Estimates for ideal, clean interfaces

| formula | theory | remark | result |
|---|---|---|---|
| ZrTe(11-20)/SrMg(110) | surrogate r2SCAN+rVV10 | - | work of separation (WoS) 1.19 J m⁻² |
| TiN(100)/ZnSe2(110) | surrogate r2SCAN+rVV10 | this method failed a lab check: work of separation | work of separation (WoS) 1 J m⁻² |
| C2/m Zn2V2O7(110) on P4/nmm LaOCl(001) | surrogate r2SCAN+rVV10 | - | work of separation (WoS) 0.28 J m⁻² |
| ScAl3(111)/Ti3AlN(111) | surrogate r2SCAN+rVV10 | - | work of separation (WoS) 3.51 J m⁻² |
| In(101) in contact with Ti-terminated Ti2AlN(0001) | surrogate r2SCAN+rVV10 | this method has passed no lab check, and failed one on pairs that react | interfacial cleavage energy 3.06 J m⁻² |
| Cu(111)/tetragonal PbTiO3(210) | surrogate r2SCAN+rVV10 | this method failed a lab check: work of separation | work of separation (WoS) 1.2 J m⁻² |
| Pb(111) in contact with Ta2Si(112) | surrogate r2SCAN+rVV10 | this method has passed no lab check, and failed one on pairs that react | interfacial cleavage energy 2 J m⁻² |
| Cd(0001) in contact with brookite-type TiO2(110) | surrogate r2SCAN+rVV10 | this method failed a lab check: a work of adhesion's change between two substrates | interfacial cleavage energy 0.55 J m⁻² |